Properties predicted by machine learning for known or invented materials (not simulated directly):

Q: What does ML-r²SCAN give for hexagonal Sn₃Ru₂PdIn₃ in P6̄2m?
A: The Q_LSP (−ε′/ε″) at 633 nm is 0.00.

Q: What does ML-r²SCAN give for hexagonal ZnPtW₂C₄ in P6₃/mmc?
A: The Q_LSP (−ε′/ε″) at 633 nm is 0.03.

Q: What does ML-r²SCAN give for trigonal Ni₃GaSi₅ in P3m1?
A: The Q_LSP (−ε′/ε″) at 633 nm is 0.00.

Q: What does ML-r²SCAN give for Ca2ScRh2 in P4/mbm?
A: The Q_LSP (−ε′/ε″) at 633 nm is 0.05.

Q: What does ML-r²SCAN give for tetragonal VRuMg₆ in P4/mmm?
A: The Q_LSP (−ε′/ε″) at 633 nm is 0.10.

Q: What does ML-r²SCAN give for tetragonal LaTi₄Pd₂ in P4₂/mnm?
A: The Q_LSP (−ε′/ε″) at 633 nm is 0.19.

Task: estimate the ML-r²SCAN+rVV10 result for Nb2Se in P63/mmc.
Answer: Q_LSP (−ε′/ε″) at 633 nm 0.02

Task: estimate the ML-r²SCAN result for tetragonal SbSnO in P4/nmm.
Answer: Q_LSP (−ε′/ε″) at 633 nm 0.30

Q: What does ML-r²SCAN give for hexagonal Zr₆PdAl₂ in P6̄2m?
A: The Q_LSP (−ε′/ε″) at 633 nm is 0.01.

Task: estimate the ML-r²SCAN result for orthorhombic Ta₅Nb₆Zn in Cmmm.
Answer: Q_LSP (−ε′/ε″) at 633 nm 0.49

Q: What does ML-r²SCAN give for orthorhombic SrCu₄Ga in Cmcm?
A: The Q_LSP (−ε′/ε″) at 633 nm is 1.21.

Q: What does ML-r²SCAN give for rhombohedral Ca₃Sc₉Zn₁₆Ni₈ in R3̄m?
A: The Q_LSP (−ε′/ε″) at 633 nm is 0.23.